Compound & Symmetry & Theory & Mean phonon frequency [cm-1] \\
\hline
CaGa$_2$Na$_2$O$_{14}$Si$_2$V$_2$ & R3 & ML-r²SCAN & 416 \\